Predictions of a model fitted to DFT for real and hypothetical materials

KBi(SO4)2 (space group I-4) / ML-DFT-r2SCAN / static dielectric constant κ: 24.5
Bi2SiSe5 (space group #36) / ML-r2SCAN and r2SCAN+rVV10 / static dielectric constant κ: 33.9
BiAs3S6 (space group #2) / ML-r2SCAN and r2SCAN+rVV10 / static dielectric constant κ: 19.0
Ba2HgTe2 (space group #129) / ML-r2SCAN and r2SCAN+rVV10 / static dielectric constant κ: 15.8
SrSeO4 (strontium selenate) (space group #31) / ML-DFT-r2SCAN / static dielectric constant κ: 8.3
chalcopyrite BeGeN2 / ML-DFT-r2SCAN / static dielectric constant κ: 9.2
MnCd2Se3 (space group #36) / ML-HSEsol / static dielectric constant κ: 8.7
Sc4SeS5 (space group Pmmm) / ML-r2SCAN+rVV10 / static dielectric constant κ: 20.8
Zn2GeSiAs4 (space group #82) / ML-r2SCANh / static dielectric constant κ: 12.8
CoBe3Te4 (space group Cmc21) / ML-r2SCAN and r2SCAN+rVV10 / static dielectric constant κ: 9.5
RbTlCu2S2O9 (space group Pmmn) / ML-r2SCAN and r2SCAN+rVV10 / static dielectric constant κ: 10.2
SrCaCdSb2 (space group #1) / ML-r2SCAN and r2SCAN+rVV10 / static dielectric constant κ: 18.4